crystal  theory  unrelaxed work of adhesion [J/m2]
1L-WSi$_{2}$N$_{4}$ supported on palladium ditelluride  ML-r2SCAN+rVV10  0.27